Estimates, from a fitted model

Columns: ML-estimated atomic volume [Å³]; ML-estimated formation enthalpy [eV/atom]
Ag2Sn3Te4U3, 27 -0.63
Na2O12TiU3, 13.7 -3.10
triclinic P3Rb2Se9U (#1), 29 -0.82
AgS11Sr2Th4Tl, 24 -1.98
Li10O26Si9U, 11.3 -2.94
AlSiTh, 22 -0.66
NaNpH6, 10.4 -0.33
B2Fe3Th, 12.2 -0.39
UBa2.1Pb0.9O6, 17.4 -2.96
Br2Cl4H16O6UV16, 11.7 -1.07
Rb0.1K0.9UVO7, 16.6 -2.73
ClCsO8Se2Th, 19.0 -1.90
H2LiO9S2U, 12.5 -1.94
AgNpO8Se2, 14.4 -1.48
UReO5, 14.0 -2.53
Sc0.2Np0.8Si, 20 -0.59
F5H6NThV2, 9.9 -1.87
H8InKN4U6, 14.3 -0.82
NaZnMo0.92U0.08HO5, 12.8 -1.89
ThNa2Sb2CO8, 14.7 -2.21
AcIO, 27 -3.09
Na2O20P4U3, 14.3 -2.85
Mg3Pa, 24 0.00
NpAl0.4B1.6, 13.2 -0.53
FeP7Th3, 19.4 -1.14